Estimates, from a fitted model

Columns: ML-estimated atomic volume [Å³/atom]; ML-estimated formation enthalpy [eV per atom]; ML-estimated elastic modulus [GPa]
KMnEuNbO5: 13.82, -2.79, 138
Au2C8F6H8N4Nb: 12.28, -0.56, 16.5
GdZr6Ge4: 20.3, -0.88, 180
IrPd: 14.26, 0.07, 311
C11H2Zn2O9: 12.24, -0.66, 32.8
Ag4WSe5: 25.3, -0.23, 24.8
Cd2Cu (I4/mmm): 18.06, -0.01, 75
La3Ca3C4N7O17: 13.14, -1.91, 61
Li3P2: 15.51, -0.73, 78
NaTlI2: 37.2, -1.01, 18.8
GeO7Br2: 14.56, -0.38, 52
NdZnO3 (Pnma): 12.22, -2.75, 165
Ag2AsS3: 21.5, -0.13, 33.6
Sc6P2S: 19.50, -1.32, 131
Sc3C3IF11: 17.32, -2.82, 35.3
InS2O5I: 18.46, -1.30, 29.7
BTm3WS9: 20.4, -1.44, 70
Y2BaTe2S2O14: 14.48, -2.33, 66
Zn2Br2SO3: 20.6, -1.38, 31.6
Na2SbSeO4F3: 14.09, -1.99, 48.6
Y3MnGaSe7: 23.6, -1.61, 75
Al6Cs5TlS27: 27.8, -0.94, 22.7
Gd10Er9Se27: 25.4, -2.09, 77
CdGeNa2O4: 14.27, -1.88, 63